Learned estimates of DFT results for materials that may not exist (not calculations)

PdFe in contact with a-SiO2 | ML-DFT-r2SCAN (remark: a learned potential made the glass) | unrelaxed work of separation 0.50 J/m²
AlMo in contact with a-Al2O3, with 7 O/nm² at the interface | ML-DFT-r2SCAN (remark: a learned potential made the glass) | unrelaxed work of separation 2.38 J/m²
crystalline HfTi on amorphous HfO2 | ML-DFT-r2SCAN (remark: a learned potential made the glass) | unrelaxed work of separation 4.27 J/m²
La3Sn on amorphous ZrO2 | ML-DFT-r2SCAN (remark: a learned potential made the glass) | unrelaxed work of separation 3.55 J/m²
Ni3Cd in contact with a-Al2O3, with 7 O/nm² at the interface | ML-DFT-r2SCAN (remark: a learned potential made the glass) | unrelaxed work of separation 2.22 J/m²
Al3Cr in contact with a-HfSiO4 | ML-DFT-r2SCAN (remark: a learned potential made the glass) | unrelaxed work of separation 1.01 J/m²
SnNi in contact with a-SiO2 | ML-DFT-r2SCAN (remark: a learned potential made the glass) | unrelaxed work of separation 0.04 J/m²
crystalline TiV in contact with a-HfO2 | ML-DFT-r2SCAN (remark: a learned potential made the glass) | unrelaxed work of separation 4.24 J/m²